Estimated by a model fitted to DFT

Q: What does estimated r2SCAN+rVV10 give for wurtzite CuI(112̄0)/chalcopyrite CuAlTe₂(110)?
A: The work per unit area to separate the interface into two free surfaces is 0.19 J/m2.

Q: What does estimated r2SCAN+rVV10 give for trigonal BaMg₂P₂(0001)/trigonal GeO₂(101̄0)?
A: The work per unit area to separate the interface into two free surfaces is 2.45 J/m2.

Q: What does estimated r2SCAN+rVV10 give for cubic HoTl(110)/triclinic HfZrO₄(001) [baddeleyite (001)] (remark: this method failed a lab check: work of separation)?
A: The work per unit area to separate the interface into two free surfaces is 1.86 J/m2.

Q: What does estimated r2SCAN+rVV10 give for cubic Co₂MnSi(110)/hexagonal TaSi₂(101̄0)?
A: The work per unit area to separate the interface into two free surfaces is 3.5 J/m2.

Q: What does estimated r2SCAN+rVV10 give for Sc(0001) on BaWO4(001) (scheelite structure) (remark: this method failed a lab check: a work of adhesion's change between two substrates)?
A: The reversible work per unit area to separate the interface into two free surfaces is 1.94 J/m2.

Q: What does estimated r2SCAN+rVV10 give for Fm-3m TbAs(100) on Pnma BaBr2(001) (remark: this method failed a lab check: work of separation)?
A: The work per unit area to separate the interface into two free surfaces is 0.48 J/m2.

Q: What does estimated r2SCAN+rVV10 give for cubic RbAu(110)/tetragonal GeO₂(110)?
A: The work per unit area to separate the interface into two free surfaces is 0.66 J/m2.

Task: estimate the estimated r2SCAN+rVV10 result for C49 ZrSi₂(021)/tetragonal SrGa₄(101).
Answer: work per unit area to separate the interface into two free surfaces 1.79 J/m2

Q: What does estimated r2SCAN+rVV10 give for R-3c Ni3C(10-14) on I41/a BaAu2O4(112) (remark: this method failed a lab check: work of separation)?
A: The work per unit area to separate the interface into two free surfaces is 3.63 J/m2.

Q: What does estimated r2SCAN+rVV10 give for Pm-3m BaMoO3(100) on Pnma SrZrO3(001) (remark: this method failed a lab check: work of separation)?
A: The work per unit area to separate the interface into two free surfaces is 1.54 J/m2.

Task: estimate the estimated r2SCAN+rVV10 result for tetragonal W₅Si₃(101)/tetragonal YB₄(110).
Answer: work per unit area to separate the interface into two free surfaces 3.82 J/m2

Task: estimate the estimated r2SCAN+rVV10 result for Pm-3m Sr3SnO(100) on Fm-3m Cs2TeCl6(110) (remark: this method failed a lab check: work of separation).
Answer: work per unit area to separate the interface into two free surfaces 1.85 J/m2

Task: estimate the estimated r2SCAN+rVV10 result for P42/mnm MnO2(110) on Pnnm RuP2(101).
Answer: work per unit area to separate the interface into two free surfaces 2.25 J/m2

Q: What does estimated r2SCAN+rVV10 give for the Sc-terminated aluminium diboride-type ScB₂(112̄1)–Al(111) interface (remark: this method has passed no lab check, and failed one on pairs that react)?
A: The reversible work per unit area to separate the interface into two free surfaces is 1.97 J/m2.

Q: What does estimated r2SCAN+rVV10 give for Pm-3m TmAu(100) on P-4m2 HgCdTe2(100) [zincblende (110)] (remark: this method failed a lab check: work of separation)?
A: The work per unit area to separate the interface into two free surfaces is 2.01 J/m2.

Task: estimate the estimated r2SCAN+rVV10 result for cubic NbC(100)/antifluorite Mg₂Si(111) (remark: this method failed a lab check: work of separation).
Answer: work per unit area to separate the interface into two free surfaces 1.05 J/m2

Q: What does estimated r2SCAN+rVV10 give for Fm-3m SrSe(100) on Fm-3m GeTe(110)?
A: The work per unit area to separate the interface into two free surfaces is 0.38 J/m2.

Task: estimate the estimated r2SCAN+rVV10 result for α-V₂C(010)/zircon-type HfSiO₄(101) (remark: this method failed a lab check: work of separation).
Answer: work per unit area to separate the interface into two free surfaces 2.18 J/m2

Q: What does estimated r2SCAN+rVV10 give for cubic LaPt₂(100)/cubic LiCl(100) (remark: this method failed a lab check: work of separation)?
A: The work per unit area to separate the interface into two free surfaces is 0.79 J/m2.

Task: estimate the estimated r2SCAN+rVV10 result for orthorhombic Sb₂Se₃(100)/orthorhombic SrZrO₃(001).
Answer: work per unit area to separate the interface into two free surfaces 0.57 J/m2

Task: estimate the estimated r2SCAN+rVV10 result for cubic TiRu(110)/hexagonal SrAgP(101̄0) (remark: this method failed a lab check: work of separation).
Answer: work per unit area to separate the interface into two free surfaces 1.81 J/m2

Q: What does estimated r2SCAN+rVV10 give for fcc Au(111)/trigonal Mg₃Nb₆O₁₁(101̄0) (remark: this method failed a lab check: work of separation)?
A: The work per unit area to separate the interface into two free surfaces is 1.49 J/m2.

Task: estimate the estimated r2SCAN+rVV10 result for bcc Li(111)/orthorhombic PtGe₂(010).
Answer: work per unit area to separate the interface into two free surfaces 2.18 J/m2

Task: estimate the estimated r2SCAN+rVV10 result for cubic MgAu(110)/cubic SiC₂N₄(110) (remark: this method failed a lab check: work of separation).
Answer: work per unit area to separate the interface into two free surfaces 0.61 J/m2